Learned estimates of DFT results for real and hypothetical materials (not calculations):

compound, space group, theory, "Tr(κL)/3 of the isotopically pure material at 300 K (BTE, r2SCAN functional) [W m-1 K-1]"
SrSi₂(AsO₄)₂, "I4̄2m, no. 121", ML-r²SCAN, 1.61